ZrMo₂ in Fmmm was studied in ML-r2SCAN meta-GGA, where its highest plasma frequency equals 6.3 eV.

Ni₃GeCo₂ in C2/m was studied in ML-r2SCAN meta-GGA, where its highest plasma frequency equals 4.7 eV.

Cs₂Pt₃Ge₄ in I4/mmm was studied in ML-r2SCAN meta-GGA, where its highest plasma frequency equals 3.9 eV.

Within ML-r2SCAN meta-GGA, Y₃TeSe in C2/m is found to have a highest plasma frequency of 2.5 eV.

Within ML-r2SCAN meta-GGA, Ru₃GaAs₂ in Pnnm is found to have a highest plasma frequency of 4.7 eV.

Within ML-r2SCAN meta-GGA, Nb4CrAl5 in P4/mmm is found to have a highest plasma frequency of 4.6 eV.

Zr₃Co in Cmcm was studied in ML-r2SCAN meta-GGA, where its highest plasma frequency equals 2.8 eV.

Within ML-r2SCAN meta-GGA, Al₃Ag₅ in Cmmm is found to have a highest plasma frequency of 7.4 eV.